Q: What does ML-r²SCAN, quasi-harmonic to first order give for CoPdSiSc₂ [Pmma, #51]?
A: The r2SCAN-calculated average linear thermal expansivity at room temperature is 10 ×10⁻⁶ K⁻¹.

Task: estimate the ML-r2SCAN meta-GGA result for Ga₂Ba₅N₄ [Cmce, #64].
Answer: orientation-averaged linear expansion coefficient α(300 K) 15 ×10⁻⁶ K⁻¹

Task: estimate the ML-r²SCAN, quasi-harmonic to first order result for HfY₂Te₅ [Cmcm, #63].
Answer: r2SCAN-calculated average linear thermal expansivity at room temperature 11 ×10⁻⁶ K⁻¹

Task: estimate the ML-r²SCAN, quasi-harmonic to first order result for WNb₄NaC₁₁ [F222, #22].
Answer: r2SCAN-calculated average linear thermal expansivity at room temperature 5 ×10⁻⁶ K⁻¹

Task: estimate the ML-r²SCAN, quasi-harmonic to first order result for HgMg₄Se₅ [R3m, #160].
Answer: r2SCAN-calculated average linear thermal expansivity at room temperature 5 ×10⁻⁶ K⁻¹

Task: estimate the ML-r²SCAN, quasi-harmonic to first order result for CuSrNa [Cmcm, #63].
Answer: r2SCAN-calculated average linear thermal expansivity at room temperature 29 ×10⁻⁶ K⁻¹

Q: What does ML-r2SCAN meta-GGA give for NbTaB₂O₈ [Cmm2, #35]?
A: The orientation-averaged linear expansion coefficient α(300 K) is 4 ×10⁻⁶ K⁻¹.

Q: What does ML-r²SCAN, quasi-harmonic to first order give for Hf₃BAl₃ [P6mm, #183]?
A: The r2SCAN-calculated average linear thermal expansivity at room temperature is 8 ×10⁻⁶ K⁻¹.

Task: estimate the ML-r²SCAN, quasi-harmonic to first order result for Fe3Ga2 [C2/m].
Answer: r2SCAN-calculated average linear thermal expansivity at room temperature 14 ×10⁻⁶ K⁻¹

Q: What does ML-r2SCAN meta-GGA give for GaZn₂SbN₄ [Pm, #6]?
A: The orientation-averaged linear expansion coefficient α(300 K) is 5 ×10⁻⁶ K⁻¹.

Q: What does ML-r²SCAN, quasi-harmonic to first order give for SnCd₃Al₂BeTe₈ [Fddd, #70]?
A: The r2SCAN-calculated average linear thermal expansivity at room temperature is 9 ×10⁻⁶ K⁻¹.

Task: estimate the ML-r²SCAN, quasi-harmonic to first order result for Mg6TaIr2Pd9 [P63/mmc].
Answer: r2SCAN-calculated average linear thermal expansivity at room temperature 12 ×10⁻⁶ K⁻¹

Q: What does ML-r2SCAN meta-GGA give for Ru₃PaC [Pm-3m, #221]?
A: The orientation-averaged linear expansion coefficient α(300 K) is 7 ×10⁻⁶ K⁻¹.

Q: What does ML-r²SCAN, quasi-harmonic to first order give for Pt₆Sc₄Y₂Se₂₁ [P4₂/mcm, #132]?
A: The r2SCAN-calculated average linear thermal expansivity at room temperature is 8 ×10⁻⁶ K⁻¹.

Task: estimate the ML-r²SCAN, quasi-harmonic to first order result for MnHfGe [P-62m, #189].
Answer: r2SCAN-calculated average linear thermal expansivity at room temperature 10 ×10⁻⁶ K⁻¹

Q: What does ML-r2SCAN meta-GGA give for AuCAs [P-1, #2]?
A: The orientation-averaged linear expansion coefficient α(300 K) is 8 ×10⁻⁶ K⁻¹.

Q: What does ML-r²SCAN, quasi-harmonic to first order give for ZnZr₂Sc₃ [P4/mmm, #123]?
A: The r2SCAN-calculated average linear thermal expansivity at room temperature is 10 ×10⁻⁶ K⁻¹.

Task: estimate the ML-r2SCAN meta-GGA result for Ru₂Mg₃Y₄ [P2/m, #10].
Answer: orientation-averaged linear expansion coefficient α(300 K) 12 ×10⁻⁶ K⁻¹

Q: What does ML-r²SCAN, quasi-harmonic to first order give for Sn₂In₄ZnCdAs₈ [P-42m, #111]?
A: The r2SCAN-calculated average linear thermal expansivity at room temperature is 6 ×10⁻⁶ K⁻¹.

Q: What does ML-r²SCAN, quasi-harmonic to first order give for HgB₂S₄ [I-4, #82]?
A: The r2SCAN-calculated average linear thermal expansivity at room temperature is 8 ×10⁻⁶ K⁻¹.

Q: What does ML-r²SCAN, quasi-harmonic to first order give for V₂CuSe₆ [P2₁/c, #14]?
A: The r2SCAN-calculated average linear thermal expansivity at room temperature is 15 ×10⁻⁶ K⁻¹.

Task: estimate the ML-r²SCAN, quasi-harmonic to first order result for InAl11O17 [P63/mmc].
Answer: r2SCAN-calculated average linear thermal expansivity at room temperature 5 ×10⁻⁶ K⁻¹

Q: What does ML-r²SCAN, quasi-harmonic to first order give for Os₄Ni₂Sc₃ [Cmcm, #63]?
A: The r2SCAN-calculated average linear thermal expansivity at room temperature is 7 ×10⁻⁶ K⁻¹.

Task: estimate the ML-r2SCAN meta-GGA result for CrMn₂Ge [F-43m, #216].
Answer: orientation-averaged linear expansion coefficient α(300 K) 18 ×10⁻⁶ K⁻¹